Machine-learning estimates, not calculations

crystal & case & functional & binding energy (Fermi level at the conduction band's bottom) [eV] \\
\hline
monoclinic HfO2 & silver at a hafnium site next to zirconium in place of one hafnium atom & ML-HSE06 & -0.01 \\